Machine-learning estimates, not calculations

formula, symmetry, system, method, pair binding energy for a Fermi level at the conduction band's bottom [eV]
monoclinic HfO2, P21/c, B on the Hf sublattice immediately neighbouring a vacancy left by a missing O atom, ML-estimated HSE06, 0.66